Estimates for ideal, clean interfaces

Task: estimate the estimated r2SCAN+rVV10 result for P2_1/c TaON(11-1) on P-4m2 CdZnTe2(100) [zincblende (110)].
Answer: interfacial work of separation 0.42 J m⁻²

Task: estimate the estimated r2SCAN+rVV10 result for P6_3/mcm Zr5Ge3(10-10) on Fm-3m Mg2Sn(110) (remark: this method failed a lab check: work of separation).
Answer: interfacial work of separation 2.28 J m⁻²

Q: What does estimated r2SCAN+rVV10 give for R-3 Mo3Te4(10-11) on Pnnm CuSe2(010)?
A: The interfacial work of separation is 0.43 J m⁻².

Task: estimate the estimated r2SCAN+rVV10 result for Fm-3m Pt(110) on R-3m RbDyS2(0001) (remark: this method failed a lab check: work of separation).
Answer: interfacial work of separation 0.63 J m⁻²